A fitted model's guesses for possibly hypothetical materials (not calculations).

Calculations on amorphous Sb62Sc38 oxynitride with 30% N with ML-DFT (r2SCAN) (remark: a learned potential made the glass) yield an estimated E_g (with band tails) of 2.23 eV. Calculations on amorphous Al61As29Mg10 oxide with ML-DFT (r2SCAN) (remark: a learned potential made the glass) yield an estimated E_g (with band tails) of 3.69 eV. With ML-hybrid DFT (HSE06), we obtain for amorphous Al82Si18 oxynitride with 28% N (remark: a learned potential made the glass) an estimated E_g (with band tails) of 4.17 eV. With ML-hybrid DFT (HSE06), we obtain for melt-quenched amorphous La0.69Si0.16Al0.15O1.58 (remark: a learned potential made the glass) an estimated E_g (with band tails) of 5.19 eV. With ML-hybrid DFT (HSE06), we obtain for amorphous Y40Si35Mg25 oxide (remark: a learned potential made the glass) an estimated E_g (with band tails) of 5.46 eV. Calculations on amorphous Si51Ta49 oxynitride with 40% N with ML-hybrid DFT (HSE06) (remark: a learned potential made the glass) yield an estimated E_g (with band tails) of 3.20 eV. Calculations on (SiO₂)₀.₈₇₆(Al₂O₃)₀.₀₇₃(La₂O₃)₀.₀₅₁ glass with ML-hybrid DFT (HSE06) (remark: a learned potential made the glass) yield an estimated E_g (with band tails) of 5.81 eV. Calculations on melt-quenched amorphous silicon tantalum oxynitride (Si0.57Ta0.43O1.899N0.211) with ML-DFT (r2SCAN) (remark: a learned potential made the glass) yield an estimated E_g (with band tails) of 3.07 eV. Calculations on amorphous Al74Sb26 oxide with ML-DFT (r2SCAN) (remark: a learned potential made the glass) yield an estimated E_g (with band tails) of 3.25 eV. Calculations on melt-quenched amorphous Te0.37Ge0.26S0.21Sb0.1Si0.06 with ML-hybrid DFT (HSE06) (remark: a learned potential made the glass) yield an estimated gap without tail states of 1.62 eV. With ML-DFT (r2SCAN), we obtain for amorphous Al67Si33 oxynitride with 38% N (remark: a learned potential made the glass) an estimated E_g (with band tails) of 3.25 eV. Calculations on amorphous As39S43Se18 with ML-hybrid DFT (HSE06) (remark: a learned potential made the glass) yield an estimated gap without tail states of 2.50 eV.